ML-r2SCAN gives O<sub>3</sub>Sb<sub>2</sub>Ti<sub>5</sub> in #166 a predicted VBM–CBM gap of 0.0 eV.